{"compound": "calcium stannate (CaSnO₃)", "space_group": "P-1", "method": "ML-HSE06", "refr. index": 1.85}
{"compound": "BeGeMgO₄", "space_group": "P4₁22", "method": "ML-r2SCAN", "refr. index": 1.81}
{"compound": "BiIrSe", "space_group": "P213", "method": "ML-HSE06", "refr. index": 4.27}
{"compound": "CuGaCd4S8", "space_group": "P21", "method": "ML-r2SCAN", "refr. index": 2.69}